Estimates from a network trained on simulations for materials that may not exist (not simulated directly):

ML-HSE06 predicts that EuAgO2 (R-3m) has a refractive index anisotropy (Δn) of 0.057.
ML-HSE06 gives Fe(SO$_{3}$)F (P2$_{1}$/c, monoclinic) a refractive index anisotropy (Δn) of 0.148.